However they are worded, all statements below give machine-learned estimates of the named method's results, not calculations or measurements. Some random noise has been added.

ML-DFT-r2SCAN interface segregation energy (lowest-energy interface site minus semiconductor bulk site) for one tantalum atom in an interstitial position at the SiGe(110) face beneath a layer of TiRh$_3$ (remark: an idealized interface): -1.5 eV.
The bulk-to-interface transfer energy (dopant energy at the best interface site minus that in the semiconductor) obtained with ML-DFT-r2SCAN for an interstitial tantalum atom at the interface that SiGe(100) forms with amorphous Hf$_{0.9}$Si$_{0.1}$O$_{1.45}$N$_{0.36}$ (remark: an idealized interface; a learned potential made the glass) is -3.7 eV.
Within the ML-DFT-r2SCAN approximation, the segregation energy (best interface site versus semiconductor bulk, negative values favour pile-up) for a substitutional zinc atom at the interface of Yb on Ge(111) (remark: an idealized interface) takes the value -0.9 eV.
ML-DFT-r2SCAN predicts the dopant segregation energy (positive if the dopant prefers the semiconductor interior to every interface site) for a single chromium interstitial at the junction of ErSi and Ge(110) (remark: an idealized interface) to be about -2.82 eV.
For the Ni_i defect sitting between the RhGa (relaxed from COD 1540930) film and the Si(100) surface (remark: an idealized interface), the interface segregation energy expected from ML-DFT-r2SCAN is -1.9 eV.
Our ML-DFT-r2SCAN estimate of the segregation energy for substitutional aluminum located at the SiGe(100)/ZrGe$_2$ boundary (remark: an idealized interface) is -1.0 eV.
In this work, the interface segregation energy (lowest-energy interface site minus semiconductor bulk site) for the PtIn$_2$/Si(100) heterointerface hosting the germanium-on-Si substitution (remark: an idealized interface) at the ML-DFT-r2SCAN level is 0.21 eV.
The ML-DFT-r2SCAN functional places the dopant segregation energy (best interface site relative to the semiconductor interior, negative if the interface is preferred) for one aluminum atom in an interstitial position in the interfacial region of TiCu$_2$Al/Si(110) (remark: an idealized interface) at -2.51 eV.
In ML-DFT-r2SCAN, the segregation energy per atom (most stable interface position minus a position inside the semiconductor) associated with an extra silver atom between lattice sites at the interface that Si(100) forms with YH$_2$ (remark: an idealized interface) is -1.4 eV.
The ML-DFT-r2SCAN result for the bulk-to-interface segregation energy of indium at a site normally held by Si at the Si(111) face beneath a layer of La (remark: an idealized interface) is -1.1 eV.
At the ML-DFT-r2SCAN level, the interface segregation energy for indium occupying one Si site in the interfacial region of Re$_2$P/Si(100) (remark: an idealized interface) is about -2.0 eV.
